{"formula": "CoAgZn2", "sg": "P4/mmm, #123", "xc": "ML-DFT-r2SCAN", "g(EF) [per eV per atom]": 0.26}
{"formula": "Tl7InO12", "sg": "R-3, #148", "xc": "ML-DFT-r2SCAN", "largest principal value of ωp [eV]": 0.6}